Machine-learning estimates (not simulated directly).

[ML-r2SCAN] Pb₂Hf₄C₃ [P3̄m1]: electrical resistivity at 300 K = 21.5 μΩ cm
[ML-r2SCAN] ScBSb [Pnma]: electrical resistivity at 300 K = 35.4 μΩ cm
[ML-PBEsol] RhCo₇Mg₈La₂₁Ba₃ [R3̄m]: electrical resistivity at 300 K = 150 μΩ cm
[ML-PBEsol] Ir₆Cr₂H [Fm3̄m]: electrical resistivity at 300 K = 11.8 μΩ cm